Wherever a method is named below, the value is a machine-learned estimate of what it would give, not a calculation or measurement. Some random noise has been added.

Evaluating the separation energy per unit area (after relaxation, impurity kept on the side that minimizes the energy) for the interface between W(110) and TaN-ended Ta2N(10-11) (ε-Fe2N structure) containing 7.8 C atoms per square nanometre (remark: this method has passed no lab check, and failed one on pairs that react) with ML-predicted r2SCAN+rVV10 gives about 3.67 J/m2.
The best-site segregation energy for the Ga-on-Si substitution at the boundary between Si(110) and a film of YIn3 (remark: an idealized interface), according to ML-predicted r2SCAN, is -0.8 eV.
With the ML-predicted HSE06 functional, the complex binding energy (sum of the two neutral formation energies minus that of the neutral pair) for an extra Au atom between lattice sites with the Nb-on-In substitution as its nearest neighbour in In2O3 (Ia-3) works out to 0.2 eV.
The short answer is that the ML-predicted r2SCAN+rVV10 relaxed adhesion energy (work per area to split the interface, minimized over which surface keeps the impurity) for the Rh(111)/fluorite-type ThO2(111) boundary decorated with S at 9.2 atoms per nm² (remark: this method failed a lab check: a work of adhesion's change between two substrates) is 0.5 J/m2.
Note on the Rh(001)/rhombohedral trifluoride-type AlF3(10-10) interface with Zr at 1/3 monolayer coverage (remark: not checked against measurements): relaxed interfacial work of separation with ML-predicted r2SCAN is 0.8 J/m2.
Within the ML-predicted r2SCAN approximation, the work of separation (relaxed, with the impurity staying on whichever surface gives the lower energy) for Ag(111) in contact with TaN-ended Ta2N(11-21) (ε-Fe2N structure) across an interface containing 9.8 atoms/nm² of N (remark: not checked against measurements) takes the value 0.6 J/m2.
Turning to a single C interstitial and Sb occupying one O site side by side in wurtzite BeO (remark: all defects neutral), the ML-predicted HSE06 pairwise binding energy amounts to 2.1 eV.
Density functional theory with ML-predicted HSE06 puts the pair binding energy (neutral charge states, negative if unbound) for the Ru-on-Ge substitution directly beside the Au interstitial in SiGe, ordered as zinc blende (the real alloy is random) at 1.3 eV.
Going by ML-predicted r2SCAN, the interfacial dopant segregation energy for amorphous TiO2 on Ge(001) with the Ti_i defect at the interface (remark: an idealized interface; a learned potential made the glass) should be about -5.4 eV.
The predicted impurity-modified work of separation for the Cu(111)/shcherbinaite-type V2O5(001) boundary decorated with N at 0.43 monolayer coverage (remark: not checked against measurements), using ML-predicted r2SCAN, is 0.10 J/m².
We report the ML-predicted r2SCAN relaxed separation work for the NiAl(110)/ε-TaN-type TaN(11-20) boundary decorated with 9.6e14 atoms/cm² of Cl (remark: not checked against measurements) as 0.0 J/m2.
Checked the ML-predicted r2SCAN best-site segregation energy for GdSi2 (ThSi2 type) on Si(001) with one N atom in an interstitial position at the interface (remark: an idealized interface) and got about -2.80 eV.
The binding energy for a vacancy left by a missing Sb atom immediately neighbouring a single Pt interstitial in zinc-blende GaSb (remark: all defects neutral), according to ML-predicted HSE06, is 3.3 eV.
Using ML-predicted r2SCAN, we find that the work of separation for aluminium diboride-type ScB2(10-11) covered first with Cr at a dose of 4.8e14 cm^-2 and then with AgMg(110) (remark: not checked against measurements) is 2.2 J/m2.
Note that the ML-predicted HSE06 neutral-pair binding energy for the Na adatom paired with the O_Se substitutional defect at nearest-neighbour distance in monolayer WSe2 is 1.22 eV.
The ML-predicted r2SCAN+rVV10 number for the relaxed work of adhesion of the Mg(0001)/W-ended CuAl2-type W2B(001) interface with a sheet density of 5.4e14 H atoms per cm² (remark: this method has passed no lab check, and failed one on pairs that react) is 2.5 J/m2.
Here the dopant segregation energy (best interface site relative to the semiconductor interior, negative if the interface is preferred) for Sb on the Ge sublattice at the junction of CoSi2 (fluorite type) and Ge(001) (remark: an idealized interface) is given by ML-predicted r2SCAN as -1.0 eV.
For the segregation energy (negative when the best interface site is more stable than a site inside the semiconductor) for Te occupying one Si site at the interface that SiGe(110) forms with RhGa (remark: an idealized interface), the ML-predicted r2SCAN value is about -2.1 eV.
